Machine-learning estimates, not calculations

With estimated r2SCAN+rVV10, we obtain for Cmcm TiSi2(021) on Pm-3m TiIr3(110) a work of separation (WoS) of 5.4 J/m².
Calculations on the Fm-3m HfN(100)/P21/c NdS2(010) interface with estimated r2SCAN+rVV10 (remark: this method failed a lab check: work of separation) yield a work of separation (WoS) of 1.4 J/m².